Surrogate-model predictions

With surrogate r2SCAN+rVV10, we obtain for a film of IrGe4(0001) on Ir(100) an ideal work of separation of 4.21 J/m^2.
With surrogate r2SCAN+rVV10, we obtain for a film of CaMg2Sb2(0001) on Sb2S3(100) an ideal work of separation of 0.5 J/m^2.
Calculations on a NiAl(110) coating on C40-structured NbSi2(11−21) with surrogate r2SCAN+rVV10 (remark: this method has passed no lab check, and failed one on pairs that react) yield an ideal work of separation of 3.09 J/m^2.
Calculations on a film of Ti2Se(010) on Al4C3(0001) with surrogate r2SCAN+rVV10 (remark: this method failed a lab check: work of separation) yield an ideal work of separation of 1.78 J/m^2.
Calculations on a film of hexagonal NbN(10-10) on PbS(110) with surrogate r2SCAN+rVV10 (remark: this method failed a lab check: work of separation) yield an ideal work of separation of 0.71 J/m^2.
Calculations on a film of YB2(10-11) on ScN(100) with surrogate r2SCAN+rVV10 (remark: this method failed a lab check: work of separation) yield an ideal work of separation of 1.49 J/m^2.
With surrogate r2SCAN+rVV10, we obtain for a film of HoHg(100) on Ta2C(0001) an ideal work of separation of 3.35 J/m^2.
Calculations on a film of NdAlO3(01-12) on HfS3(001) with surrogate r2SCAN+rVV10 yield an ideal work of separation of 0.69 J/m^2.
With surrogate r2SCAN+rVV10, we obtain for P63/mmc Cd(0001) on P-3m1 Ge2As2Te5(0001) (remark: this method failed a lab check: work of separation) an ideal work of separation of 0.51 J/m^2.
With surrogate r2SCAN+rVV10, we obtain for Cmcm Nb2B3(010) on P4/mbm Nb3B2(100) an ideal work of separation of 5.02 J/m^2.
Calculations on P-3m1 Sb2Te(0001) on Pm-3m HoTl(110) with surrogate r2SCAN+rVV10 yield an ideal work of separation of 1.3 J/m^2.
With surrogate r2SCAN+rVV10, we obtain for Pbcn W2C(111) on Cmcm NiB(111) an ideal work of separation of 4.07 J/m^2.
With surrogate r2SCAN+rVV10, we obtain for a film of GdAlO3(100) on SiC(110) [F-43m] an ideal work of separation of 3.13 J/m^2.
Calculations on a film of LaMg3(110) on TaAs(001) with surrogate r2SCAN+rVV10 yield an ideal work of separation of 2.99 J/m^2.
Calculations on a Bi(0001) coating on antifluorite-structured Na2O(111) with surrogate r2SCAN+rVV10 (remark: this method failed a lab check: a work of adhesion's change between two substrates) yield an ideal work of separation of 0.32 J/m^2.
Calculations on a film of Mn2Au(001) on ZrRu(110) with surrogate r2SCAN+rVV10 yield an ideal work of separation of 3.56 J/m^2.
With surrogate r2SCAN+rVV10, we obtain for Mg(0001) on NiGe(111) (MnP structure) (remark: this method has passed no lab check, and failed one on pairs that react) an ideal work of separation of 1.77 J/m^2.
With surrogate r2SCAN+rVV10, we obtain for a film of Nb3Al2C(100) on W2C(111) an ideal work of separation of 5.25 J/m^2.
Calculations on a film of TiH2(112) on TaB2(10-11) with surrogate r2SCAN+rVV10 yield an ideal work of separation of 2.48 J/m^2.
With surrogate r2SCAN+rVV10, we obtain for a film of Cd(0001) on LaPt2(110) an ideal work of separation of 2.1 J/m^2.
With surrogate r2SCAN+rVV10, we obtain for a film of BaAu2O4(100) on Cu2CdGeS4(110) an ideal work of separation of 1.19 J/m^2.
With surrogate r2SCAN+rVV10, we obtain for R-3m Sb(01-15) on C2/m AlNbO4(001) (remark: this method failed a lab check: work of separation) an ideal work of separation of 0.22 J/m^2.
Calculations on a film of Mo(110) on InGaSb2(100) [zincblende (110)] with surrogate r2SCAN+rVV10 (remark: this method failed a lab check: work of separation) yield an ideal work of separation of 2.55 J/m^2.
Calculations on I4/m Ti4O5(001) on P-62m Pt2Ge(10-11) with surrogate r2SCAN+rVV10 yield an ideal work of separation of 2.55 J/m^2.